# Properties predicted by machine learning for known or invented materials (not first-principles results)

[ML-r2SCAN meta-GGA] ScK3Ge2O7 (P63/mmc): ionic contribution to the dielectric constant = 7.0
[ML-r²SCAN and r²SCAN+rVV10] Ac3SbS6 (R-3m): ionic contribution to the dielectric constant = 20.7
[ML-r2SCAN meta-GGA] barium metaniobate (C2/m): ionic contribution to the dielectric constant = 13.0
[ML-r2SCAN meta-GGA] FeBi3O6 (Cmc21): ionic contribution to the dielectric constant = 37.3